CuSc₂Te₂F₄ (space group Amm2, No. 38) / ML-r2SCAN+rVV10 / elastic modulus c66 29.7 GPa